Machine-learning estimates, not calculations

With ML-predicted HSE06, we obtain for the Ca_Al substitutional defect next to the O interstitial in α-Al2O3 [R-3c] (remark: shallow levels aren't counted) a +1/0 charge-state transition energy above the VBM of 0.91 eV.
With ML-predicted HSE06, we obtain for the Br_C-K_i pair in 4H-SiC (remark: shallow levels aren't counted) a location of ε(+1/0) above the valence band edge of 2.31 eV.
Calculations on S occupying one O site and the Cr interstitial side by side in m-HfO2 with estimated HSE06 (remark: shallow levels aren't counted) yield a +2/+1 thermodynamic level (from VBM) of 2.88 eV.
With ML-predicted HSE06, we obtain for sodium in place of one zirconium atom next to sodium on the zirconium site in monoclinic ZrO2 a binding energy for Na_Zr(-3) + Na_Zr(-1) → Na_Zr–Na_Zr(-4) of 0.36 eV.
Calculations on Si-site Ti with an adjacent Si vacancy, q = -2 in Si [Fd-3m] (diamond-cubic) with ML-estimated r2SCAN yield a migration barrier of 1.84 eV.
Calculations on a single Li atom replacing Ga in the first coordination shell of P occupying one O site in monoclinic Ga2O3 with surrogate HSE06 (remark: shallow levels aren't counted) yield a transition level above valence band (+1/-1) of 2.96 eV.
With ML-predicted HSE06, we obtain for Be replacing a Zr atom beside Be at a Zr site in HfZrO4 [Pc] (an ordered alloy) (remark: shallow levels aren't counted) a transition level above valence band (-2/-4) of 2.04 eV.